Estimates for ideal, clean interfaces

* fcc Au (100) with a γ′-Cu3Al (001) overlayer: ML-r²SCAN+rVV10 interfacial work of separation 2.72 J/m²
* rhombohedral Ni3C (01-12) with a rock-salt InTe (111) overlayer: ML-r²SCAN+rVV10 interfacial work of separation 2.55 J/m²
* L12 NbRh3 (110) with a cubic Nb3Sn (110) overlayer: ML-r²SCAN+rVV10 interfacial work of separation 6.06 J/m²
* orthorhombic GeF2 (101) with a fcc Th (110) overlayer: ML-r²SCAN+rVV10 (remark: this method failed a lab check: work of separation) interfacial work of separation 3.17 J/m²
* antiperovskite Ti3AlN (110) with a hexagonal WC (10-10) overlayer: ML-r²SCAN+rVV10 interfacial work of separation 5.29 J/m²
* cubic LaZn (100) with a cubic Fe (100) overlayer: ML-r²SCAN+rVV10 interfacial work of separation 3.07 J/m²
* pyrite-type PdAs2 (110) with a hexagonal NiAs (10-10) overlayer: ML-r²SCAN+rVV10 interfacial work of separation 1.56 J/m²
* P4/mmm TaRu(101) on Cmcm ScGe(111): ML-r²SCAN+rVV10 interfacial work of separation 3.19 J/m²
* Ccce AuSn4(001) on R-3c Ni3C(01-12): ML-r²SCAN+rVV10 interfacial work of separation 3.15 J/m²
* orthorhombic KAs (010) with a tetragonal ZnGeAs2 (101) overlayer: ML-r²SCAN+rVV10 interfacial work of separation 0.51 J/m²
* P63/mmc Mg(0001) on P-3m1 MgI2(0001): ML-r²SCAN+rVV10 (remark: this method failed a lab check: work of separation) interfacial work of separation 0.18 J/m²
* P6222 CrSi2(10-10) on I-42d AgGaTe2(110): ML-r²SCAN+rVV10 interfacial work of separation 1.7 J/m²
* zinc-blende ZnTe (110) with a hexagonal CrSi2 (10-10) overlayer: ML-r²SCAN+rVV10 interfacial work of separation 1.57 J/m²
* WC-type MoP (10-10) with a B2 HoRh (110) overlayer: ML-r²SCAN+rVV10 interfacial work of separation 3.42 J/m²
* orthorhombic Ru5Si3 (110) with a hexagonal Ta4AlC3 (0001) overlayer: ML-r²SCAN+rVV10 interfacial work of separation 5.27 J/m²
* tetragonal Cu2CdGeSe4 (103) with a cubic ZnSe (110) overlayer: ML-r²SCAN+rVV10 interfacial work of separation 0.42 J/m²